{"formula": "InS₄Sb", "sg": "I-4, tetragonal", "case": "Va_S", "xc": "ML-HSE06 hybrid DFT", "remark": "further charges may be stable", "acceptor ionization energy (0/-1) [eV]": 2.24}
{"formula": "BaMnO₆Te", "sg": "Amm2, orthorhombic", "xc": "ML-r2SCAN+U", "conduction-band effective mass [mₑ]": 4.1}